formula, functional, remark, result
Ga₀.₆₈₇₅Al₀.₃₁₂₅N–Zn₀.₈₁₂₅Mg₀.₁₈₇₅O heterointerface grown on Cd₀.₁₂₅Zn₀.₈₇₅O(0001), ML-HSE06 + SOC, this method failed a lab check, conduction band step from Al₀.₃₁₂₅Ga₀.₆₈₇₅N to Mg₀.₁₈₇₅Zn₀.₈₁₂₅O -0.39 eV
Ga₀.₆₂₅In₀.₃₇₅As–Al₀.₂₅In₀.₇₅As heterointerface grown on AlAs₀.₉₃₇₅P₀.₀₆₂₅(001), ML-HSE06 + SOC, this method failed a lab check, conduction band step from In₀.₃₇₅Ga₀.₆₂₅As to In₀.₇₅Al₀.₂₅As 0.10 eV
Al0.625Ga0.375N/Mg0.0625Zn0.9375O on ZnO(10−10), ML-HSE06 + SOC, this method failed a lab check, conduction band step from Al₀.₆₂₅Ga₀.₃₇₅N to Mg₀.₀₆₂₅Zn₀.₉₃₇₅O -0.85 eV
InP₀.₅As₀.₅–Ga₀.₇₅In₀.₂₅As heterointerface grown on InP(001), ML-HSE06 + SOC, this method failed a lab check, conduction band step from InAs₀.₅P₀.₅ to In₀.₂₅Ga₀.₇₅As -0.02 eV
In0.375Al0.625As0.5625P0.4375/Al0.625Ga0.375Sb on InP(001), ML-HSE06 + SOC, this method failed a lab check, conduction band step from In₀.₃₇₅Al₀.₆₂₅As₀.₅₆₂₅P₀.₄₃₇₅ to Al₀.₆₂₅Ga₀.₃₇₅Sb 0.20 eV
GaSb₀.₉₃₇₅As₀.₀₆₂₅–Ga₀.₀₆₂₅In₀.₉₃₇₅P heterointerface grown on In₀.₇₅Al₀.₂₅As₀.₁₈₇₅P₀.₈₁₂₅(001), ML-HSE06 + SOC, this method failed a lab check, conduction band step from GaAs₀.₀₆₂₅Sb₀.₉₃₇₅ to In₀.₉₃₇₅Ga₀.₀₆₂₅P -0.47 eV
AlAs0.625Sb0.375/Al0.375Ga0.625Sb on GaSb(001), ML-HSE06 + SOC, this method failed a lab check, conduction band step from AlAs₀.₆₂₅Sb₀.₃₇₅ to Al₀.₃₇₅Ga₀.₆₂₅Sb 0.33 eV
In₀.₆₂₅Ga₀.₃₇₅As₀.₁₂₅P₀.₈₇₅–Ga₀.₃₇₅In₀.₆₂₅P heterointerface grown on GaAs(110), ML-HSE06 + SOC, this method failed a lab check, conduction band step from In₀.₆₂₅Ga₀.₃₇₅As₀.₁₂₅P₀.₈₇₅ to In₀.₆₂₅Ga₀.₃₇₅P 0.05 eV
MgS0.3125Te0.6875/AlSb on GaSb(110), ML-HSE06 + SOC, this method failed a lab check, conduction band step from MgS₀.₃₁₂₅Te₀.₆₈₇₅ to AlSb 0.09 eV
Al₀.₇₅In₀.₂₅P–Ga₀.₃₇₅Al₀.₆₂₅As heterointerface grown on GaAs(001), ML-HSE06 + SOC, this method failed a lab check, conduction band step from In₀.₂₅Al₀.₇₅P to Al₀.₆₂₅Ga₀.₃₇₅As 0.40 eV
In0.25Ga0.75Sb/AlP0.25Sb0.75 on InP(001), ML-HSE06 + SOC, this method failed a lab check, conduction band step from In₀.₂₅Ga₀.₇₅Sb to AlP₀.₂₅Sb₀.₇₅ 0.06 eV
Ga₀.₉₃₇₅In₀.₀₆₂₅As–In₀.₅Al₀.₃₁₂₅Ga₀.₁₈₇₅P heterointerface grown on GaAs(110), ML-HSE06 + SOC, this method failed a lab check, conduction band step from In₀.₀₆₂₅Ga₀.₉₃₇₅As to In₀.₅Al₀.₃₁₂₅Ga₀.₁₈₇₅P 0.31 eV
Ga₀.₀₆₂₅In₀.₉₃₇₅P–ZnS₀.₃₁₂₅Se₀.₅Te₀.₁₈₇₅ heterointerface grown on InP(001), ML-HSE06 + SOC, this method failed a lab check, conduction band step from In₀.₉₃₇₅Ga₀.₀₆₂₅P to ZnS₀.₃₁₂₅Se₀.₅Te₀.₁₈₇₅ 0.35 eV
AlSb/AlAs0.3125Sb0.6875 on GaSb(001), ML-HSE06 + SOC, this method failed a lab check, conduction band step from AlSb to AlAs₀.₃₁₂₅Sb₀.₆₈₇₅ -0.22 eV
In₀.₈₁₂₅Al₀.₁₂₅Ga₀.₀₆₂₅As–Al₀.₉₃₇₅In₀.₀₆₂₅Sb heterointerface grown on InAs(110), ML-HSE06 + SOC, this method failed a lab check, conduction band step from In₀.₈₁₂₅Al₀.₁₂₅Ga₀.₀₆₂₅As to In₀.₀₆₂₅Al₀.₉₃₇₅Sb 1.21 eV
aluminum antimonide–Ga₀.₅₆₂₅Al₀.₄₃₇₅Sb heterointerface grown on InP(001), ML-HSE06 + SOC, this method failed a lab check, conduction band step from AlSb to Al₀.₄₃₇₅Ga₀.₅₆₂₅Sb 0.07 eV